Task: estimate the ML-r2SCAN+rVV10 result for the (110) surface of C11H11N3 in C2 (from the bulk band edges).
Answer: electron affinity 2.75 eV

Task: estimate the ML-r2SCAN with spin–orbit coupling result for rhombohedral HfS8Sn3 in No. 166.
Answer: conduction spin splitting 0.0 meV